Rough figures, taken from calculations and perturbed at random

A single Sc atom replacing Si next to the Be-on-Si substitution in 4H-SiC was studied in approximate HSE06 (remark: Be_Si–Sc_Si can rearrange into a lower defect), where its binding energy of the neutral pair equals 1.09 eV.
A single Mg atom replacing Hf immediately neighbouring substitutional C on the O site in HfO2 (Pca21) was studied in approximate HSE06, where its complex binding energy, C_O(-2) + Mg_Hf(-2) → C_O–Mg_Hf(-4) equals -1.74 eV.